Predictions of a model fitted to DFT

ML-B3LYP run on CdInPSe [Pmn2₁] finished: electronic contribution to the dielectric constant = 7.5
ML-r2SCAN+D3 run on a-Te₀.₆₃S₀.₂₄Ge₀.₁₃ (remark: a learned potential made the glass) finished: formation energy = 0.0 eV/atom
ML-r2SCAN meta-GGA run on LaB₁₂ (lanthanum dodecaboride) [Fm3̄m], (211) face finished: E_surf = 2.7 J/m²
ML-r2SCAN meta-GGA run on Ti₅Ni₄B₈ [R3m] finished: K0 = 231 GPa
ML-r2SCAN meta-GGA run on Hf2CrB2 [P4/mbm], (111) surface finished: E_ads(N) from r2SCAN = -2.6 eV
ML-r2SCAN meta-GGA run on Sr3Ga3TaSi2O14 [P321] finished: E_f = -2.9 eV/atom
ML-r2SCAN meta-GGA run on GeC (germanium carbide) [P6₃], (112̄0) face finished: ionization energy = 5.4 eV
ML-r2SCAN and r2SCAN+rVV10 run on Fr₂Ag₂HfSe₄ [Ccce] finished: total (electronic + ionic) dielectric constant = 8